At the ML-r²SCAN level, the interface between V3Sb and BP(001) shows an energy per unit interface area of 1.4 J m-2.

At the ML-r²SCAN level, the interface between Ti3SiC2 and AlP(110) shows an energy per unit interface area of -0.5 J m-2.

According to ML-r²SCAN, the interface between PdSb2 and GaN(000-1) has an energy per unit interface area of 1.8 J m-2.

At the ML-r²SCAN level, the interface between RuGa and AlGaN2(10-10) shows an energy per unit interface area of 1.9 J m-2.

According to ML-r²SCAN, the interface between La2Sn5 and 6H-SiC(0001) has an energy per unit interface area of 1.5 J m-2.

According to ML-r²SCAN, the interface between RuB2 and α-Ga2O3(0001) has an energy per unit interface area of 0.7 J m-2.

According to ML-r²SCAN, the interface between GdSi and 6H-SiC(0001) has an energy per unit interface area of 1.9 J m-2.

At the ML-r²SCAN level, ErSi on Ga2AsSb(110) shows an energy per unit interface area of 0.0 J m-2.

At the ML-r²SCAN level, PdCu3 on AlGaAs2(001) shows an energy per unit interface area of 0.7 J m-2.

According to ML-r²SCAN, Sr5Si3 on BAs(110) has an energy per unit interface area of -0.1 J m-2.

At the ML-r²SCAN level, the interface between NbN and InAlP2(110) shows an energy per unit interface area of 0.6 J m-2.

At the ML-r²SCAN level, Sc2Pt on H-terminated diamond(110) shows an energy per unit interface area of 0.5 J m-2.

At the ML-r²SCAN level, the interface between HfGe2 and Si(110), with interfacial Ga shows an energy per unit interface area of 0.8 J m-2.

At the ML-r²SCAN level, the interface between Ta2AlC and ZnTe(001) shows an energy per unit interface area of 0.9 J m-2.

According to ML-r²SCAN, LaRu2 on c-BN(110) has an energy per unit interface area of 2.9 J m-2.

According to ML-r²SCAN, the interface between Nb3Au and β-Ga2O3(-201) has an energy per unit interface area of -0.9 J m-2.

At the ML-r²SCAN level, the interface between Er5Ga3 and diamond(110) shows an energy per unit interface area of 3.4 J m-2.

At the ML-r²SCAN level, the interface between LaS and BAs(110) shows an energy per unit interface area of 0.8 J m-2.

At the ML-r²SCAN level, the interface between Ho and Ga2AsSb(001) shows an energy per unit interface area of -3.4 J m-2.

According to ML-r²SCAN, the interface between Y5Ge3 and AlN(000-1) has an energy per unit interface area of 1.6 J m-2.

At the ML-r²SCAN level, the interface between VGe2 and AlN(0001) shows an energy per unit interface area of 2.2 J m-2.

At the ML-r²SCAN level, the interface between Au5Sn and GaN(0001) shows an energy per unit interface area of 0.9 J m-2.

At the ML-r²SCAN level, the interface between La and β-Ga2O3(001) shows an energy per unit interface area of -6.0 J m-2.

At the ML-r²SCAN level, the interface between WB and AlN(0001) shows an energy per unit interface area of 2.9 J m-2.